Surrogate-model predictions

surrogate hybrid DFT (HSE06) run on diamond cubic silicon, Cl_i–Fe_i center (remark: shallow levels aren't counted) finished: donor level (+/0) above E_v = 0.98 eV
ML-estimated DFT (r2SCAN) run on polar orthorhombic hafnium oxide, diffusion of the C_Hf-V_Hf complex, q=-4 finished: migration barrier = 3.02 eV
surrogate hybrid DFT (HSE06) run on calcium fluoride (Fm-3m, cubic), Ga_Ca–Re_Ca center finished: binding energy of the complex for neutral pair from neutral constituents (positive = bound) = 1.3 eV
ML-predicted hybrid DFT (HSE06) run on zinc blende indium phosphide (F-43m, cubic), Mg_In–F_i center finished: binding energy of the complex for E_F at the VBM (positive = bound) = 0.81 eV
estimated DFT (r2SCAN) run on 3C-silicon carbide, gold interstitial migration, q=-1 finished: migration barrier = 1.86 eV
ML-predicted hybrid DFT (HSE06) run on theta-alumina (C2/m, monoclinic), F_O–S_O center (remark: shallow levels aren't counted) finished: transition level (3+/+) above E_v = 0.77 eV
ML-estimated hybrid DFT (HSE06) run on zinc-blende GaAs (F-43m), Si on Ga's site next to interstitial Cu (remark: shallow levels aren't counted) finished: transition level (2+/0) below E_c = 0.47 eV
ML-hybrid DFT (HSE06) run on monoclinic zirconia (P2_1/c, monoclinic), In_Zr–Mn_i center (remark: shallow levels aren't counted) finished: double donor level (2+/+) above E_v = 2.16 eV
ML-hybrid DFT (HSE06) run on wurtzite aluminum nitride (P6_3mc, hexagonal), Ge_Al–Cr_i center (remark: shallow levels aren't counted) finished: triple donor level (3+/2+) below E_c = 4.38 eV
ML-hybrid DFT (HSE06) run on HZO (Pc, monoclinic), Ga_Zr–Ta_Hf center, ordered alloy finished: binding energy of the complex for neutral pair from neutral constituents (positive = bound) = 4.13 eV
estimated hybrid DFT (HSE06) run on α-gallium nitride, Ta_Ga–Ni_i center finished: binding energy of the complex for (Ta_Ga–Ni_i)^{0} from Ta_Ga^{0} + Ni_i^{0} (positive = bound) = 0.56 eV
estimated hybrid DFT (HSE06) run on carbon (Fd-3m, cubic), S_C–Cu_i center finished: binding energy of the complex for (S_C–Cu_i)^{0} from S_C^{0} + Cu_i^{0} (positive = bound) = 2.43 eV
ML-hybrid DFT (HSE06) run on beta-Ga2O3 (C2/m), Mo on Ga's site next to interstitial Cl finished: binding energy of the complex for neutral pair from neutral constituents (positive = bound) = 0.71 eV
ML-predicted hybrid DFT (HSE06) run on α-quartz SiO2 (P3221), Fe on Si's site next to interstitial H finished: binding energy of the complex for neutral pair from neutral constituents (positive = bound) = 5.09 eV
ML-estimated hybrid DFT (HSE06) run on hexagonal lanthanum oxide (P-3m1, trigonal), F_O–N_i center (remark: shallow levels aren't counted) finished: transition level (4+/3+) above E_v = 1.15 eV
estimated hybrid DFT (HSE06) run on β-silicon nitride, Li_Si–P_Si center (remark: shallow levels aren't counted) finished: transition level (2−/4−) above E_v = 5.41 eV